TiN in Fddd; ML-DFT-r2SCAN; phonon-limited resistivity at 300 K 21.9 μΩ cm